# Output of a DFT surrogate for known or invented materials (not calculations)

Crystal, Space group, Functional, Resistivity at 300 K [μΩ cm]
Lu2Ti6VSn7, Pm-3m, ML-r²SCAN, 91
VNi6Sn, P4/mmm, ML-PBEsol + spin-orbit coupling, 37
tetragonal La3B2N6, I4/mmm, ML-r²SCAN, 64
cubic Zn3Y3Li2, Pm-3n, ML-r²SCAN, 59
Y4GeTe3, R-3m, ML-r²SCAN, 36
CaTi2N3, P-3m1, ML-PBEsol, 57
orthorhombic Nb3C2, Fddd, ML-r²SCAN, 59
monoclinic RuCo6Mn5, P2/m, ML-PBEsol + spin-orbit coupling, 35
monoclinic La6Li6Si5Ge3, C2/m, ML-PBEsol, 107
tetragonal CdSc2H2, I4/mmm, ML-r²SCAN, 22
SrYNbCuSiSb, R3m, ML-PBEsol, 68
rhombohedral AgMo6C, R-3, ML-r²SCAN, 57